Estimates for ideal, clean interfaces

Within ML-r²SCAN+rVV10, cubic VH$_2$ (111) on cubic TiN (100) is found to have an ideal work of separation of 1.53 J/m^2.
Within ML-r²SCAN+rVV10, C2/m CoGe(100) on R-3 BaSnF6(01-12) (remark: this method failed a lab check: work of separation) is found to have an ideal work of separation of 0.48 J/m^2.
Within ML-r²SCAN+rVV10, cubic LaSb (100) on cubic Ca$_3$PN (110) (remark: this method failed a lab check: work of separation) is found to have an ideal work of separation of 0.59 J/m^2.
orthorhombic W$_2$C (101) on hexagonal Re (10$\bar{1}$0) was studied in ML-r²SCAN+rVV10, where its ideal work of separation equals 5.08 J/m^2.
Within ML-r²SCAN+rVV10, a film of Na (110) on NaTaO$_3$ (010) (remark: this method failed a lab check: a work of adhesion's change between two substrates) is found to have an ideal work of separation of 0.72 J/m^2.
Within ML-r²SCAN+rVV10, orthorhombic Pd$_7$Se$_4$ (010) on hexagonal WC (10$\bar{1}$0) is found to have an ideal work of separation of 2.53 J/m^2.
Within ML-r²SCAN+rVV10, P63/mcm Sc5Ge3(10-10) on P213 PtAl(100) is found to have an ideal work of separation of 3.2 J/m^2.
Within ML-r²SCAN+rVV10, P6222 NbSi2(10-10) on Fddd Sc2Te3(001) (remark: this method failed a lab check: work of separation) is found to have an ideal work of separation of 1.35 J/m^2.
hexagonal Y$_5$Ge$_3$ (0001) on trigonal CaMg$_2$Sb$_2$ (0001) was studied in ML-r²SCAN+rVV10 (remark: this method failed a lab check: work of separation), where its ideal work of separation equals 2.03 J/m^2.
Within ML-r²SCAN+rVV10, orthorhombic Pd$_3$S (001) on orthorhombic MoO$_3$ (100) (remark: this method failed a lab check: work of separation) is found to have an ideal work of separation of 0.98 J/m^2.
Within ML-r²SCAN+rVV10, hexagonal WC (10$\bar{1}$0) on rhombohedral RbDyS$_2$ (10$\bar{1}$1) (remark: this method failed a lab check: work of separation) is found to have an ideal work of separation of 0.83 J/m^2.
orthorhombic Pd$_2$B (101) on hexagonal Ta$_4$AlC$_3$ (0001) was studied in ML-r²SCAN+rVV10, where its ideal work of separation equals 4.45 J/m^2.
P-6m2 WN(10-10) on Fm-3m NaCl(100) was studied in ML-r²SCAN+rVV10 (remark: this method failed a lab check: work of separation), where its ideal work of separation equals 0.24 J/m^2.
Within ML-r²SCAN+rVV10, orthorhombic Zr$_3$AlN (001) on W (110) (Im$\bar{3}$m) is found to have an ideal work of separation of 4.26 J/m^2.
monoclinic TaSb$_2$ (20$\bar{1}$) on hexagonal LaCu$_2$ (0001) was studied in ML-r²SCAN+rVV10, where its ideal work of separation equals 2.09 J/m^2.
Within ML-r²SCAN+rVV10, hexagonal CuI (10$\bar{1}$0) on rhombohedral InSe (0001) is found to have an ideal work of separation of 0.17 J/m^2.